Output of a DFT surrogate (not simulated directly):

Task: estimate the ML-r²SCAN+SOC result for BiTl5Te2S2 (No. 14).
Answer: E_g (r2SCAN+SOC) 0.35 eV

Task: estimate the ML-r²SCAN+SOC result for Ga4GeO8 (No. 12).
Answer: E_g (r2SCAN+SOC) 3.12 eV

Task: estimate the ML-r²SCAN+SOC result for Ti3CaBa2O9 (No. 42).
Answer: E_g (r2SCAN+SOC) 2.47 eV

Task: estimate the ML-r²SCAN+SOC result for MnAl2Se2S2 (Cccm).
Answer: E_g (r2SCAN+SOC) 2.42 eV

Task: estimate the ML-r²SCAN+SOC result for SiSeTe (No. 12).
Answer: E_g (r2SCAN+SOC) 0.91 eV

Task: estimate the ML-r²SCAN+SOC result for BaCa2AsP (P4mm).
Answer: E_g (r2SCAN+SOC) 1.90 eV

Task: estimate the ML-r²SCAN+SOC result for C8H24N4O20P4 (No. 2).
Answer: E_g (r2SCAN+SOC) 5.58 eV

Task: estimate the ML-r²SCAN+SOC result for C28H16Cu2CrN12 (No. 2).
Answer: E_g (r2SCAN+SOC) 1.12 eV

Task: estimate the ML-r²SCAN+SOC result for BeRaNaSi2O6F (No. 19).
Answer: E_g (r2SCAN+SOC) 5.71 eV

Q: What does ML-r²SCAN+SOC give for Sn2GeF8 (No. 118)?
A: The E_g (r2SCAN+SOC) is 4.32 eV.

Task: estimate the ML-r²SCAN+SOC result for Si9H10ClFO2S (No. 2).
Answer: E_g (r2SCAN+SOC) 2.99 eV

Task: estimate the ML-r²SCAN+SOC result for B3S3Br3 (P21/c).
Answer: E_g (r2SCAN+SOC) 3.55 eV

Q: What does ML-r²SCAN+SOC give for Y2LiNaO4 (No. 63)?
A: The E_g (r2SCAN+SOC) is 4.39 eV.

Task: estimate the ML-r²SCAN+SOC result for C11H16N2O2Nb (No. 2).
Answer: E_g (r2SCAN+SOC) 2.18 eV

Q: What does ML-r²SCAN+SOC give for C14H20BN (No. 11)?
A: The E_g (r2SCAN+SOC) is 3.67 eV.

Q: What does ML-r²SCAN+SOC give for BaLa4As4S (I4/mmm)?
A: The E_g (r2SCAN+SOC) is 0.08 eV.

Task: estimate the ML-r²SCAN+SOC result for K2Hf2Se5 (Cmc21).
Answer: E_g (r2SCAN+SOC) 1.32 eV

Task: estimate the ML-r²SCAN+SOC result for C14H14CdCl2Br2Se (P-1).
Answer: E_g (r2SCAN+SOC) 3.24 eV

Q: What does ML-r²SCAN+SOC give for TaLi3S4 (No. 31)?
A: The E_g (r2SCAN+SOC) is 3.33 eV.

Q: What does ML-r²SCAN+SOC give for Ca6AsN2Br3 (No. 12)?
A: The E_g (r2SCAN+SOC) is 2.19 eV.

Task: estimate the ML-r²SCAN+SOC result for GaKTe2 (No. 15).
Answer: E_g (r2SCAN+SOC) 1.45 eV

Task: estimate the ML-r²SCAN+SOC result for NbNa3S4 (No. 62).
Answer: E_g (r2SCAN+SOC) 2.68 eV

Q: What does ML-r²SCAN+SOC give for MgRb7SbBr8Cl4 (No. 186)?
A: The E_g (r2SCAN+SOC) is 3.42 eV.

Task: estimate the ML-r²SCAN+SOC result for LiTeS2 (No. 62).
Answer: E_g (r2SCAN+SOC) 0.57 eV